Predictions of a model fitted to DFT for materials that may not exist (not calculations):

Q: What does ML-DFT (r2SCAN) give for Ta3ZnMn3BiO12 (space group R-3)?
A: The E_f is -2.38 eV per atom.

Task: estimate the ML-DFT (r2SCAN) result for Pr5HfNbGa3Cu6 (space group P4mm).
Answer: E_f -0.28 eV per atom